Estimated by a model fitted to DFT

tetragonal HfH2(101)/cubic Au(110) by surrogate r²SCAN+rVV10 -> interfacial work of separation 2.55 J/m^2
hexagonal Mn5Ge3(10-10)/cubic Cu(100) by surrogate r²SCAN+rVV10 -> interfacial work of separation 2.43 J/m^2
cubic ThRh3(110)/hexagonal Hf5Ge3(10-10) by surrogate r²SCAN+rVV10 -> interfacial work of separation 5.46 J/m^2
Au(111)/YTaO4(010) by surrogate r²SCAN+rVV10 (remark: this method failed a lab check: a work of adhesion's change between two substrates) -> interfacial work of separation 0.53 J/m^2
Pm-3m ZrRh3(110) on I4/mcm Co2B(101) by surrogate r²SCAN+rVV10 -> interfacial work of separation 4.64 J/m^2
Fm-3m ZrB12(100) on P-62m TaN(10-11) by surrogate r²SCAN+rVV10 -> interfacial work of separation 3.41 J/m^2
tetragonal Mo2N(101)/monoclinic HfTe3(001) by surrogate r²SCAN+rVV10 -> interfacial work of separation 2.13 J/m^2
hexagonal ZrB2(10-11)/hexagonal Lu(0001) by surrogate r²SCAN+rVV10 -> interfacial work of separation 3.28 J/m^2
tetragonal Ti2N(110)/orthorhombic PdGe(011) by surrogate r²SCAN+rVV10 -> interfacial work of separation 3.62 J/m^2
cubic Ni(111)/cubic Ti2C(111) by surrogate r²SCAN+rVV10 -> interfacial work of separation 5.34 J/m^2
Fm-3m Cu(100) on P42/mnm TaO2(101) by surrogate r²SCAN+rVV10 -> interfacial work of separation 2 J/m^2
AgMg(110) on ZnO(11−20) (wurtzite structure) by surrogate r²SCAN+rVV10 (remark: this method failed a lab check: a work of adhesion's change between two substrates) -> interfacial work of separation 1.69 J/m^2
I4/mmm La2BiO2(101) on P-3m1 Ho2O2Se(01-11) by surrogate r²SCAN+rVV10 (remark: this method failed a lab check: work of separation) -> interfacial work of separation 1.31 J/m^2
cubic AcH2(110)/cubic ZnCr2O4(110) by surrogate r²SCAN+rVV10 (remark: this method failed a lab check: work of separation) -> interfacial work of separation 2.55 J/m^2
orthorhombic BiTi8O7(010)/hexagonal Ta2AlC(0001) by surrogate r²SCAN+rVV10 -> interfacial work of separation 3.58 J/m^2
hexagonal Ti3AlC2(0001)/hexagonal VB2(10-11) by surrogate r²SCAN+rVV10 -> interfacial work of separation 4.7 J/m^2
cubic LuMg(111)/hexagonal Nb5N6(0001) by surrogate r²SCAN+rVV10 -> interfacial work of separation 3.98 J/m^2
I4/m Ta4N5(001) on Fm-3m KCl(100) by surrogate r²SCAN+rVV10 (remark: this method failed a lab check: work of separation) -> interfacial work of separation 0.56 J/m^2
tetragonal Cr5B3(001)/orthorhombic TiSi(110) by surrogate r²SCAN+rVV10 -> interfacial work of separation 4.72 J/m^2
orthorhombic BaZnF4(010)/tetragonal PrOCl(001) by surrogate r²SCAN+rVV10 -> interfacial work of separation 0.36 J/m^2
hexagonal WN(10-12)/cubic TbMg(100) by surrogate r²SCAN+rVV10 -> interfacial work of separation 3.51 J/m^2
hexagonal Zr5Si3(10-10)/cubic KBr(110) by surrogate r²SCAN+rVV10 (remark: this method failed a lab check: work of separation) -> interfacial work of separation 0.79 J/m^2
P4/mmm TiAl(110) on C2/m Al2O3(100) by surrogate r²SCAN+rVV10 (remark: this method failed a lab check: work of separation) -> interfacial work of separation 0.99 J/m^2
I4/mcm W5Si3(110) on C2/m NbSb2(10-1) by surrogate r²SCAN+rVV10 -> interfacial work of separation 2.28 J/m^2